- tetragonal SnO2(110) on a cementite-type Cr3C(010) substrate: ML-r2SCAN+rVV10 shortest nearest-neighbour distance across the interface 1.9 Å